The (0 1 0) surface plane of RhLa$_3$C$_4$ in C2/m, No. 12 was studied in ML-RPBE, where its sulfur adsorption energy calculated with the RPBE functional equals -2.49 eV.
Within ML-r²SCAN with HSE06 band edges, PdGa/AlN(000-1) (remark: this method failed a lab check) is found to have an electron Schottky barrier of 3.17 eV.